Neural-network predictions for materials that may not exist (not calculations)

[ML-HSE06 + SOC] AlxGa1−xAs (x = 0.25)/In0.375Al0.625As0.6875Sb0.3125 heterojunction, coherently strained to (001)-oriented GaAs: estimated first layer's gap = 1.6 eV
[ML-r2SCAN+U] rhombohedral MgSc6O12 (R-3, rhombohedral): hole density of states mass = 6 m_e